Estimates for ideal, clean interfaces

formula, theory, remark, ideal work of separation [J/m^2]
hexagonal HfB2(11-20) on an orthorhombic SrZnO2(100) substrate, surrogate r2SCAN+rVV10, this method failed a lab check: work of separation, 2.7
P-43m Cu3TaS4(100) on Cmc21 SrBi2Ta2O9(100), surrogate r2SCAN+rVV10, -, 0.7
α-Ga(100) on a tetragonal HgI2(001) substrate, surrogate r2SCAN+rVV10, this method failed a lab check: work of separation, 0.3
Fm-3m InTe(110) on F-43m GaN(110), surrogate r2SCAN+rVV10, this method failed a lab check: work of separation, 1.2
Ta(110) on top of Ti-ended CaTiO3(010), surrogate r2SCAN+rVV10, this method failed a lab check: a work of adhesion's change between two substrates, 2.6
P-3m1 Co2AlSi2(0001) on Pm-3m Ni3Si(110), surrogate r2SCAN+rVV10, -, 4.8
hexagonal WN(0001) on a hexagonal Pm(0001) substrate, surrogate r2SCAN+rVV10, -, 4.5
full-Heusler Co2FeSi(110) on a TiSi2(021) (Cmcm) substrate, surrogate r2SCAN+rVV10, -, 3.6
hexagonal Be(10-11) on a cubic NaCl(100) substrate, surrogate r2SCAN+rVV10, this method failed a lab check: work of separation, 0.3
tetragonal Sr2Nb5O9(001) on a cubic ScPdSb(100) substrate, surrogate r2SCAN+rVV10, this method failed a lab check: work of separation, 1.2
Pbcn AlTaO4(010) on I4/mmm Ca4As2O(001), surrogate r2SCAN+rVV10, -, 1.8
orthorhombic BaB2Se6(001) on a cubic Si(111) substrate, surrogate r2SCAN+rVV10, -, 1.2
MgCu2-type HfMo2(110) on a hexagonal close-packed Os(10-10) substrate, surrogate r2SCAN+rVV10, -, 5.7
rutile-type RuO2(110) on a cubic ScPtSb(110) substrate, surrogate r2SCAN+rVV10, this method failed a lab check: work of separation, 2.8
rhombohedral MoB2(10-14) on an orthorhombic BaCu2S2(001) substrate, surrogate r2SCAN+rVV10, this method failed a lab check: work of separation, 2.5
CoAl(110) on top of Nb2O5(100), surrogate r2SCAN+rVV10, this method failed a lab check: a work of adhesion's change between two substrates, 1.2